Surrogate-model predictions for materials that may not exist:

Calculations on Zr3TiP4N12 [P21/m] with ML-HSE yield an estimated VBM–CBM gap of 2.2 eV.
Calculations on trigonal Cd1 F9 Fe2 Tl3 [P-3m1] with ML-HSE yield an estimated VBM–CBM gap of 2.6 eV.
Calculations on tetragonal Ba1 Co1 Na2 O4 [I-42m] with ML-HSE yield an estimated VBM–CBM gap of 3.1 eV.
With ML-HSE, we obtain for triclinic O10 Ru2 Sb1 V2 [P-1] an estimated VBM–CBM gap of 0.8 eV.
Calculations on hexagonal Ba3 La1 O9 Ru1 Te1 [P6_3mc] with ML-HSE yield an estimated VBM–CBM gap of 2.2 eV.
With ML-HSE, we obtain for cubic Fe5 La3 O12 [Ia-3d] an estimated VBM–CBM gap of 3.2 eV.
Calculations on monoclinic Al2 Cu2 Se1 Te3 [C2] with ML-GW (G₀W₀@r2SCAN) yield an estimated VBM–CBM gap of 1.9 eV.
With ML-HSE, we obtain for rhombohedral Al1 Ga3 Pd3 [R3m] an estimated VBM–CBM gap of 0.0 eV.
With ML-HSE, we obtain for ullmannite-type BiIrSe an estimated VBM–CBM gap of 1.2 eV.
With ML-HSE, we obtain for trigonal Se6 Si1 Zr2 [P-31m] an estimated VBM–CBM gap of 0.6 eV.
With ML-HSE, we obtain for orthorhombic Lu1 N3 W1 [Pna2_1] an estimated VBM–CBM gap of 2.2 eV.
With ML-HSE, we obtain for monoclinic Ca1 F12 Mn3 Rb2 Tl2 [P2_1] an estimated VBM–CBM gap of 4.5 eV.
With ML-HSE, we obtain for Ca16La3ScAs4O16 [I41/acd] an estimated VBM–CBM gap of 1.8 eV.
Calculations on trigonal Ir1 K1 O8 S2 [P-3] with ML-HSE yield an estimated VBM–CBM gap of 4.5 eV.
Calculations on trigonal Ag1 Br6 Sr1 Y1 [P-31c] with ML-HSE yield an estimated VBM–CBM gap of 4.6 eV.
With ML-HSE06+D3, we obtain for Ag2PbSeS2 [Cmc21] an estimated VBM–CBM gap of 0.5 eV.
Calculations on Ca6EuSe5S2 [P-1] with ML-HSE yield an estimated VBM–CBM gap of 1.8 eV.
Calculations on monoclinic Ca2 Li1 Pb1 Rb5 S10 U2 [P2/m] with ML-HSE yield an estimated VBM–CBM gap of 2.0 eV.
Calculations on tetragonal Cu1 F6 K2 Zn1 [P4/mmm] with ML-HSE yield an estimated VBM–CBM gap of 2.9 eV.
With ML-DD-r2SCANH with spin-orbit coupling, we obtain for monoclinic Al2 Li2 O16 S3 Te1 [P2] an estimated VBM–CBM gap of 7.3 eV.
With ML-HSE, we obtain for monoclinic C18H15Br3O [P2_1] an estimated VBM–CBM gap of 3.9 eV.
With ML-HSEsol, we obtain for SrHg8Be23Se32 [P-42m] an estimated VBM–CBM gap of 2.4 eV.
Calculations on GdBi2O4Cl [P4/mmm] with ML-HSE yield an estimated VBM–CBM gap of 2.4 eV.
Calculations on triclinic Bi4 In1 K5 S9 Te1 [P1] with ML-HSE yield an estimated VBM–CBM gap of 2.0 eV.